Machine-learning estimates, not calculations

estimated r2SCAN run on Al2O3 (space group R-3c), Cr interstitial in charge state +1, corundum finished: migration barrier = 3.11 eV
ML-r2SCAN run on WSe2, Au on interstitial sites with charge +1, bulk 2H finished: migration energy = 0.86 eV
estimated r2SCAN run on SiC (space group F-43m), N in interstitial configuration in the -1 charge state, 3C finished: diffusion barrier = 2.2 eV
ML-HSE06 run on CdTe (space group F-43m), Sb(i) [0], zinc-blende finished: activation energy for migration = 0.55 eV